# Neural-network predictions

ML-r2SCAN+rVV10 gives Fm-3m TiN(100) on C2/m In2Ge2O7(110) (remark: this method failed a lab check) an ideal work of separation of 1.67 J/m^2.

ML-r2SCAN+rVV10 predicts that a film of PbClF (001) on ZnSiO3 (100) (remark: this method failed a lab check) has an ideal work of separation of 0.67 J/m^2.

ML-r2SCAN+rVV10 predicts that a film of Ba3Nb2O8 (0001) on MoSi2 (110) (remark: this method failed a lab check) has an ideal work of separation of 0.67 J/m^2.

ML-r2SCAN+rVV10 gives a film of CsCl (110) on RuAl2 (001) (remark: this method failed a lab check) an ideal work of separation of 0.41 J/m^2.

ML-r2SCAN+rVV10 predicts that Fm-3m ZrN(100) on Fm-3m NaI(100) (remark: this method failed a lab check) has an ideal work of separation of 0.41 J/m^2.

ML-r2SCAN+rVV10 gives a film of TiSb2 (110) on GaS (0001) (remark: this method failed a lab check) an ideal work of separation of 0.24 J/m^2.

ML-r2SCAN+rVV10 predicts that P6/mmm BaAg5(0001) on Pn-3m Cu2O(110), fit 2 (remark: this method failed a lab check) has an ideal work of separation of 1.86 J/m^2.

ML-r2SCAN+rVV10 gives Amm2 KNbO3(100) on P42/mnm RuO2(101) (remark: this method failed a lab check) an ideal work of separation of 0.84 J/m^2.

ML-r2SCAN+rVV10 gives a film of PbZrO3 (001) on GaGeTe (0001) (remark: this method failed a lab check) an ideal work of separation of 0.38 J/m^2.

ML-r2SCAN+rVV10 gives a film of Nb4AlC3 (0001) on Cu2HgSiTe4 (110) (remark: this method failed a lab check) an ideal work of separation of 2.58 J/m^2.

ML-r2SCAN+rVV10 predicts that P21/c MoO2(10-1) on I-43d Sc4C3(100) (remark: this method failed a lab check) has an ideal work of separation of 2.69 J/m^2.

ML-r2SCAN+rVV10 predicts that a film of Ti5Se4 (100) on WO3 (001) (remark: this method failed a lab check) has an ideal work of separation of 1.20 J/m^2.